Output of a DFT surrogate for known or invented materials.

crystal, functional, remark, conduction band step from β-Ga2O3 to β-Al1.5Ga0.5O3 [eV]
"β-Ga2O3/β-(Al0.75Ga0.25)2O3 heterojunction, (001) orientation, at the in-plane lattice constant of β-Ga2O3", an ML model of a dielectric-dependent hybrid + SOC, this method failed a lab check, 1.26